Estimates for ideal, clean interfaces

crystal; theory; ideal work of separation (W_sep) [J m-2]
tetragonal Ti5Si4(100)/cubic Co2MnGa(111); surrogate r2SCAN+rVV10; 4.7
I-42d AgGaTe2(110) on F-43m ScNiBi(110); surrogate r2SCAN+rVV10; 1.65